Machine-learning estimates, not calculations

La2TiO5(001) (Pnma)/CaF2(110) (Fm-3m) by ML-predicted r2SCAN+rVV10 => work per unit area to separate the interface into two free surfaces 1.53 J m⁻²
InP(110) (F-43m)/Zn2SnO4(010) (Imma) [spinel (110)] by ML-predicted r2SCAN+rVV10 => work per unit area to separate the interface into two free surfaces 1.74 J m⁻²
SiO2(001) (α-cristobalite structure) covered by Re(0001) by ML-predicted r2SCAN+rVV10 (remark: this method failed a lab check: a work of adhesion's change between two substrates) => reversible work per unit area to separate the interface into two free surfaces 2.58 J m⁻²
In2O3(01−12) (corundum structure) covered by Li(110) by ML-predicted r2SCAN+rVV10 (remark: this method failed a lab check: a work of adhesion's change between two substrates) => reversible work per unit area to separate the interface into two free surfaces 2.32 J m⁻²
Nb3Au(110) (Pm-3n)/Ho2O3(110) (Ia-3) by ML-predicted r2SCAN+rVV10 (remark: this method failed a lab check: work of separation) => work per unit area to separate the interface into two free surfaces 2.57 J m⁻²
CaTi2O4(001) (Cmcm)/Ga2O3(10-11) (R-3c) by ML-predicted r2SCAN+rVV10 (remark: this method failed a lab check: work of separation) => work per unit area to separate the interface into two free surfaces 2.24 J m⁻²
As(0001) (R-3m)/CdO(100) (Fm-3m) by ML-predicted r2SCAN+rVV10 (remark: this method failed a lab check: work of separation) => work per unit area to separate the interface into two free surfaces 0.57 J m⁻²
AgCuS(100) (Cmcm)/Rb2P3(111) (Fmmm) by ML-predicted r2SCAN+rVV10 => work per unit area to separate the interface into two free surfaces 0.58 J m⁻²
Pm-3m YMg(100) on Pm-3m Fe4N(111) by ML-predicted r2SCAN+rVV10 => work per unit area to separate the interface into two free surfaces 3.16 J m⁻²
Y2C3(110) (I-43d)/CoGa(110) (Pm-3m) by ML-predicted r2SCAN+rVV10 => work per unit area to separate the interface into two free surfaces 2.61 J m⁻²
P6222 NbSi2(0001) on Pm-3m ZrIr3(100) by ML-predicted r2SCAN+rVV10 => work per unit area to separate the interface into two free surfaces 5.42 J m⁻²
ThTe(110) (Pm-3m)/Ti2N(111) (P42/mnm) by ML-predicted r2SCAN+rVV10 => work per unit area to separate the interface into two free surfaces 2.39 J m⁻²
ZrAl3(101) (I4/mmm)/RbO(011) (Immm) by ML-predicted r2SCAN+rVV10 (remark: this method failed a lab check: work of separation) => work per unit area to separate the interface into two free surfaces 0.41 J m⁻²
NbP(001) (I41md)/Pt(111) (Fm-3m) by ML-predicted r2SCAN+rVV10 => work per unit area to separate the interface into two free surfaces 5.52 J m⁻²
TiSe(10-10) (P63/mmc)/Os(10-11) (P63/mmc) by ML-predicted r2SCAN+rVV10 => work per unit area to separate the interface into two free surfaces 3.47 J m⁻²
P21/c Pt5Se4(001) on R-3m NaTmS2(10-14) by ML-predicted r2SCAN+rVV10 (remark: this method failed a lab check: work of separation) => work per unit area to separate the interface into two free surfaces 0.8 J m⁻²
Cr(111) (Im-3m)/Cr2AlC(0001) (P63/mmc) by ML-predicted r2SCAN+rVV10 => work per unit area to separate the interface into two free surfaces 4.57 J m⁻²
SrMoO4(001) (scheelite structure) covered by Au(001) by ML-predicted r2SCAN+rVV10 (remark: this method failed a lab check: a work of adhesion's change between two substrates) => reversible work per unit area to separate the interface into two free surfaces 0.55 J m⁻²
P4/mmm FePt(100) on Cmme Pb2OClF(010) by ML-predicted r2SCAN+rVV10 (remark: this method failed a lab check: work of separation) => work per unit area to separate the interface into two free surfaces 0.8 J m⁻²
PdGa(110) (P213)/FeCo(110) (Pm-3m) by ML-predicted r2SCAN+rVV10 => work per unit area to separate the interface into two free surfaces 3.56 J m⁻²
GeO2(101) (rutile structure) covered by Zr(0001) by ML-predicted r2SCAN+rVV10 (remark: this method failed a lab check: a work of adhesion's change between two substrates) => reversible work per unit area to separate the interface into two free surfaces 5.88 J m⁻²
Pt(111) (Fm-3m)/BeSiN2(010) (Pna21) by ML-predicted r2SCAN+rVV10 (remark: this method failed a lab check: work of separation) => work per unit area to separate the interface into two free surfaces 2.6 J m⁻²
P-62m Pd2Si(10-10) on P-3m1 SnS2(0001) by ML-predicted r2SCAN+rVV10 (remark: this method failed a lab check: work of separation) => work per unit area to separate the interface into two free surfaces 1 J m⁻²
Cr5B3(101) (I4/mcm)/ZnS(100) (F-43m) by ML-predicted r2SCAN+rVV10 (remark: this method failed a lab check: work of separation) => work per unit area to separate the interface into two free surfaces 2.7 J m⁻²